formula, theory, remark, electron barrier [eV]
IrGa/Si(111) Schottky junction, ML-r2SCAN with HSE06 band edges, this method failed a lab check, 0.70